Approximate values: calculated results with some random noise added.

The table lists the approximate DFT-HSE06 migration energy (E_m) parallel to [0 0 1] for diffusion of interstitial zirconium in hafnium silicate (I4₁/amd, tetragonal, zircon-type, 4+ charge state) as about 1.7 eV.
For reference, the approximate DFT-HSE06 VBO (AlN − GaN) for the AlN/GaN(0001) heterojunction is -0.47 eV.
Next is the Y_{Sn}–V_{O} pair in α-tin monoxide (remark: Y_Sn–v_O(+3) has rearranged away from the named sites; Y_Sn–v_O(+1) has rearranged away from the named sites), where approximate DFT-HSE06 puts the ε(+/3+) − E_v at -0.2 eV.
Next is a LaOCl/CdBr₂ van der Waals heterostructure, where approximate r2SCAN+rVV10 with HSE06 band edges puts the CBO (LaOCl − CdBr₂) at about 1.15 eV.
The lowest calculated energy vs. the NN pair (charge -2, separation 4.54 Å) that approximate DFT-r2SCAN assigns to O on N's site next to a vacancy of Ga in wurtzite GaN (P63mc) is 1.43 eV.
Approximate HSE06 + SOC puts the segregation energy relative to the bulk for a substitutional tin impurity at the amorphous-Mo₀.₃₃Si₀.₆₇-on-Si contact (sample 2, atomic plane 1, Si site 1, first shell of 1 Mo and 4 Si) at -0.22 eV.
For the SrMg₂Bi₂(0001)/Bi₂Te₂S(0001) heterojunction, the VBO (SrMg₂Bi₂ − Bi₂Te₂S) at the approximate r2SCAN+rVV10 with HSE06 band edges level of theory is 1.09 eV.
Entry for Sn on Hf's site next to Sn on Hf's site in monoclinic HfO2 (P21/c): approximate DFT-HSE06 ε(2-/0) − E_v = about 4.31 eV.
We consider Te_Ge or Te_Si at the Si₀.₇₅Ge₀.₂₅/Si(110) interface (1.19·10¹⁴ at./cm²) (remark: the alloy is an ordered stand-in), for which the approximate DFT-HSE06 impurity energy in bulk Si₀.₇₅Ge₀.₂₅ relative to bulk silicon is -0.15 eV.
Note on a solid solution of boron in tantalum at a temperature of 550 K: grain boundary segregation free energy with approximate DFT-r2SCAN is about -3.14 eV.
Density functional theory with approximate DFT-r2SCAN puts the migration energy (E_m) for three-dimensional transport for migration of the In_{Pt}–V_{Pt} pair in platinum (Fm3̄m, cubic, fcc) at about 1.12 eV.
The approximate DFT-HSE06 value of the E_c − ε(2+/3+) for N on O's site next to N on O's site in MgO (Fm-3m) is 5.5 eV.
Question: For As on Si's site next to Ti on Si's site in 4H-SiC (P63mc), what is the ε(0/+) − E_v in approximate DFT-HSE06? Answer: 2.72 eV.
Within the approximate DFT-HSE06 approximation, the pairing energy (neutral defects, energy released on pairing) for the Al_{Ga}–Oᵢ pair in β-gallium(III) oxide (C2/m, monoclinic) takes the value 0.4 eV.
In the approximate DFT-r2SCAN description of Cu as an interstitial at the interface of Ge on Si(110) (1.59×10¹⁴ per cm²) (remark: another sort of site lies lower), the energy of an interstitial in Si away from the interface, relative to the main interface site is about -0.1 eV.
